Ca2Cu3Ge5 in Ibam was studied in ML-r²SCAN, where its interband ε2 (0.5 eV) equals 74.